## cubic GaAs(110) with a tetragonal SrCu2O2(100) overlayer, fit 3
ML-r2SCAN+rVV10 with HSE06 band edges results
VBO (SrCu2O2 − GaAs): -0.39 eV

## cubic CaO(100) with a eulytite-type Bi4Ge3O12(100) overlayer
ML-r2SCAN+rVV10 with HSE06 band edges results
VBO (Bi4Ge3O12 − CaO): -0.66 eV

## P21/m Bi2In4S9(100) on Fm-3m Ba2MgWO6(100)
ML-r2SCAN+rVV10 with HSE06 band edges results
VBO (Bi2In4S9 − Ba2MgWO6): 0.96 eV

## P4/mbm RbAlF4(001) on Fd-3m Ge(111)
ML-r2SCAN+rVV10 with HSE06 band edges results
VBO (RbAlF4 − Ge): -2.97 eV